Crystal; Functional; Remark; Effective work function [eV]
a-Al₂O₃/InSc interface; ML-r²SCAN; "a learned potential made the glass; this method failed a lab check"; 3.5
IrMo on amorphous HfSiO4; ML-r²SCAN; "a learned potential made the glass; this method failed a lab check"; 4.5
crystalline NbReC2 on amorphous SiO2; ML-r²SCAN; "a learned potential made the glass; this method failed a lab check"; 4.1
a-HfSiO₄/Lu interface, with 7 O/nm² at the interface; ML-r²SCAN; "a learned potential made the glass; this method failed a lab check"; 3.6
a-Al₂O₃/Y₃Ru interface; ML-r²SCAN; "a learned potential made the glass; this method failed a lab check"; 3.4
a-HfO₂/largely disordered AlY interface, with 2 O/nm² at the interface; ML-r²SCAN; "a learned potential made the glass; this method failed a lab check"; 3.4
Sr3Tc on amorphous Al2O3; ML-r²SCAN; "a learned potential made the glass; this method failed a lab check"; 3.3
PtRh on amorphous HfO2; ML-r²SCAN; "a learned potential made the glass; this method failed a lab check"; 4.9
a-Al₂O₃/Co₃Rh interface, with 4.5 O/nm² at the interface; ML-r²SCAN; "a learned potential made the glass; this method failed a lab check"; 5.5
a-ZrO₂/largely disordered CrHf interface; ML-r²SCAN; "a learned potential made the glass; this method failed a lab check"; 3.6
a-HfO₂/IrSr interface, with 7 O/nm² at the interface; ML-r²SCAN; "a learned potential made the glass; this method failed a lab check"; 3.7
a-ZrO₂/W₃Cd interface, with 4.5 O/nm² at the interface; ML-r²SCAN; "a learned potential made the glass; this method failed a lab check"; 4.3